# Learned estimates of DFT results for known or invented materials (not calculations)

- CaSrAgSn (F-43m): ML-r²SCAN permittivity at 633 nm (ε1) 2
- CaMn2CdF12 (R-3): ML-r2SCAN+U and HSE06 birefringence 0.02
- SbAsSe4 (No. 8): ML-r2SCAN+rVV10 shifted to the HSE06 gap predicted onset above band gap 0.34 eV
- InNi9Zr2 (No. 123): ML-r²SCAN interband ε2 (0.75 eV) 29
- AgInSeS (No. 24): ML-r²SCAN electron polaron binding 8 meV
- VCr3Al2 (No. 99): ML-r²SCAN cohesive energy with spin-orbit coupling 3.9 eV/atom
- ordered SnAs0.8P0.2 (No. 139): ML-r²SCAN interband ε2 (3 eV) 14
- Hf3Rh2Sn2 (No. 139): ML-r²SCAN cohesive energy 5.8 eV/atom
- HfTiSn (Pnma): ML-r²SCAN cohesive energy with spin-orbit coupling 5.0 eV/atom
- Ni5Ir2Sn (No. 139): ML-r²SCAN formation energy with spin-orbit coupling 0.0 eV/atom
- P63/mmc C(0001) on P-3m1 SrMg2Bi2(0001): ML-r2SCAN+rVV10 interface dipole 0.0 eV
- LaYO2Se (P21/m): ML-r²SCAN electron density of states mass 1.5 m_e
- CaSnGeO5 (No. 15): ML-r²SCAN mean longitudinal polar phonon 53 meV
- TiV3In6Te10 (I422): ML-r2SCAN+rVV10 states at Fermi level 0.26 per eV per atom
- Mg2GeTe4 (No. 7): ML-r2SCAN+rVV10 elastic constant (C33) 45 GPa
- CuTe(001) (Pmmn)/AlTaO4(010) (Pbcn) stack: ML-r2SCAN+rVV10 interface dipole -0.5 eV
- Pa2Nb3As10S5 (No. 65): ML-r²SCAN mean sound speed 2.9 km/s
- AgAl3As2Te2 (No. 115): ML-r2SCAN+rVV10 vibrational free energy (100 K) 29 meV/atom
- Cu2NiIn (No. 12): ML-r²SCAN interband ε2 (1.25 eV) 15
- Li3Zr4Zn18 (No. 44): ML-r²SCAN volume 15 Å³ per atom
- Sr2IrZn (No. 160): ML-r2SCAN+rVV10 interband ε2 (1 eV) 14
- La2VN2 (No. 12): ML-r²SCAN transverse sound speed 2.9 km/s
- beryllium bromide (No. 72): ML-r2SCAN+rVV10 isochoric specific heat at 298 K 0.38 J/(g K)
- Ir3Sn7 (No. 2): ML-r²SCAN cohesive energy 4.6 eV/atom